Surrogate-model predictions

[surrogate r2SCAN+rVV10] orthorhombic YGe3(010)/tetragonal Y2BiO2(103): work of separation = 1.66 J/m²